MnGa2O4 (Fd-3m) / ML-r2SCAN+U / largest spin moment within a sphere: 4.1 μB
monoclinic Eu(OH)F (No. 12) / ML-r2SCAN shifted to the HSE06 gap / estimated onset above band gap: 0.28 eV